## CrTaCP (No. 164)
ML-r²SCAN results
interband ε2 (0.5 eV): 49

## Ra₂Ca₃Sb₄ (No. 14)
ML-HSE06 results
estimated least direct gap: 0.98 eV

## ThPd₅ (No. 65)
ML-r²SCAN results
interband ε2 (5 eV): 10.4

## Ca3PAs (Pm-3m)
ML-HSE06 results
reflectance below the gap: 0.228

## Cs₃RbMg₂Sn₂ (No. 14)
ML-r2SCAN shifted to the HSE06 gap results
refractive index at 589 nm: 3.28

## Au₆TaVS₈ (No. 115)
ML-r²SCAN results
highest polar longitudinal frequency: 420 cm-1

## Ti₂IrAg₂ (No. 127)
ML-r²SCAN results
reflectance (650 nm): 53.6 %

## ordered In₀.₅Ga₀.₅P (No. 122), interstitial H atom, in the growth environment that most promotes this defect
ML-r2SCAN with HSE06 band edges results
remark: further charges may be stable
formation energy with Fermi level at valence band top (charge -1): 3.40 eV

## SrTa₃O₇N (No. 173)
ML-r²SCAN results
hydrostatic bulk modulus: 155 GPa

## Ti2SnGePt4 (Cmcm)
ML-r²SCAN results
estimated band gap with spin-orbit coupling: 0.00 eV

## Sr₂LaCu₂AlO₇ (No. 46)
ML-r²SCAN results
magnetic moment: 0.000 μB per atom

## BaSbO₃ (No. 148)
ML-r²SCAN results
hole density of states mass: 2.09 m_e

## NaZnAlS₃ (No. 31)
ML-r²SCAN results
largest shear d: 10.4 pC/N

## Ba₆AuZn₂N (No. 14)
ML-r²SCAN results
bulk over shear modulus: 2.63

## CoGeTeO₆ (No. 163)
ML-r2SCAN+U results
mean phonon frequency: 413 cm-1

## CaLaSn (No. 139)
ML-r²SCAN results
hydrostatic bulk modulus: 42 GPa

## La4ScS7 (Cm)
ML-r2SCAN+rVV10 results
interband ε2 (3 eV): 1.13

## ScCoOsAl (F-43m)
ML-r²SCAN results
universal anisotropy index: 0.114

## AgRhCuZn (No. 160)
ML-r²SCAN results
transverse sound speed: 2.15 km/s

## Mo2Co3Si (P63/mmc)
ML-r²SCAN results
highest plasma frequency: 3.00 eV

## Co₂PdPtNi₂Al₂ (No. 115)
ML-r²SCAN results
formation energy with spin-orbit coupling: -0.44 eV/atom

## CoIr₆Al (No. 123)
ML-r²SCAN results
Poisson ratio: 0.287

## Ni₂CuO₂I₂ (No. 139)
ML-r2SCAN+rVV10 results
hole mass (in the ab plane): 0.51 m_e

## La₃MnHgS₇ (No. 173)
ML-r²SCAN results
electron density of states mass: 6.1 m_e